Properties predicted by machine learning for real and hypothetical materials

With ML-r²SCAN+rVV10, we obtain for Co3Ni2B2 in Cmmm, No. 65 a largest atomic moment of 1.72 μB. Calculations on Zr12Ti6In7Te3C10 in R3m, No. 160 with ML-DFT (r2SCAN) yield a sunlight absorbed by an opaque piece of 47.6 %. With ML-DFT (r2SCAN), we obtain for LiGaGe2Se6 in Cc, No. 9 a r2SCAN gap without the coupling of 1.94 eV. With ML-DFT (r2SCAN), we obtain for MnHf6Zn in Fm-3m, No. 225 a cohesive energy of 5.41 eV/atom. Calculations on BaSi3Ge2Pd10 in Cmcm, No. 63 with ML-DFT (r2SCAN) yield a mean interband ε2 from 800 to 2500 nm of 36.2. With ML-r²SCAN+U and HSE06, we obtain for FeGaCl6 in R-3, No. 148 a strongest infrared line of 262 cm-1. With ML-DFT (r2SCAN), we obtain for Ga2Si in I41/acd a volume of 18.9 Å³/atom. With ML-r²SCAN+U, we obtain for Cs4Mg2CoNiF12 in R-3m, No. 166 an electron density of states mass of 24.4 m_e. With ML-r²SCAN+U, we obtain for NiTi3Sn2(PO4)6 in R3, No. 146 a predicted band gap with spin-orbit coupling of 2.77 eV. With ML-r²SCAN with HSE06 band edges, we obtain for phosphorus on the magnesium site (P_Mg) in Mg3ZnAs2P6O24 in C2/m, No. 12 (remark: further charges may be stable) a transition level below conduction band (+1/0) of 1.91 eV. Calculations on MoNi6Sb4 in P-6m2, No. 187 with ML-DFT (r2SCAN) yield a highest plasma frequency of 3.26 eV. With ML-DFT-PBEsol, we obtain for Ni18AlO38 in R-3 a states at Fermi level of 0.354 per eV per atom. With ML-DFT (r2SCAN), we obtain for BaSrZn12Pd4 in P4/mmm, No. 123 a permittivity at 633 nm (ε1) of -13.1. Calculations on La20TaTc7O48 in C2/m with ML-r²SCAN shifted to the HSE06 gap+SOC yield a Abbe number of 12.5. Calculations on HfTiAgFe in P4mm, No. 99 with ML-DFT (r2SCAN) yield a largest spin moment within a sphere of 1.58 μB. With ML-DFT (r2SCAN), we obtain for SrBi2Al4O12 in I4/m a longitudinal sound speed of 5.91 km/s. Calculations on SmCoTeO6 in Pc, No. 7 with ML-r²SCAN+U yield an electronic polarisability of 14.3 Å³ per formula unit. With ML-DFT (r2SCAN), we obtain for Ca2Ge in Fm-3m an isochoric specific heat at 298 K of 0.471 J/(g K). Calculations on Zr6CuSn2 in P-62m, No. 189 with ML-DFT (r2SCAN) yield a daylight through a 10 nm film of 26.8 %. With ML-DFT (r2SCAN), we obtain for Ca3Ru13Cr2 in P6/mmm, No. 191 a magnetisation of 0.063 T. With ML-DFT (r2SCAN), we obtain for germanium diphosphide in P-1, No. 2 a r2SCAN gap without the coupling of 1.03 eV. Calculations on RbAg3S2 in C2/m with ML-r²SCAN shifted to the HSE06 gap yield a birefringence at 589 nm of 0.248. Calculations on Zr4SnAsN2 in P-6m2, No. 187 with ML-DFT (r2SCAN) yield a reflectance (650 nm) of 53.5 %. With ML-DFT (r2SCAN), we obtain for Mn3FeGe2Pd2 in P21/m a width of hyperbolic range of 0.000 eV. With ML-DFT (r2SCAN), we obtain for Ti6IrGa in Pm-3 a resistivity times mean free path of 17.1 ×10⁻¹⁶ Ω m². Calculations on AcZnO2 in R-3m with ML-DFT (r2SCAN) yield an electron mass (in the ab plane) of 0.60 m_e. Calculations on Hg2TiO4 in C2, No. 5 with ML-r²SCAN+SOC yield a valence spin splitting of 22.96 meV. With ML-DFT (r2SCAN), we obtain for Hf3Y5N8 in R-3m, No. 166 an absorption of a small sphere in water (700 to 1350 nm) of 7.22 μm²/μm³. With ML-r²SCAN+U and HSE06, we obtain for TaMn2CrCu5O10 in P1 a highest polar longitudinal frequency of 809 cm-1. Calculations on a fluorine atom occupying a selenium lattice site (F_Se) in Ba2InSbSe5 in Cmc2_1, No. 36 (at the chemical potential limit most favorable to the defect) with ML-r²SCAN+rVV10 with HSE06 band edges (remark: further charges may be stable) yield a formation energy with Fermi level at valence band top (charge -1) of 2.57 eV. With ML-r²SCAN+rVV10 shifted to the HSE06 gap, we obtain for NaBiO2 in P4/nmm a birefringence at long wavelengths of 0.59. With ML-DFT (r2SCAN), we obtain for CdBePF in P-1, No. 2 a r2SCAN gap without the coupling of 1.66 eV.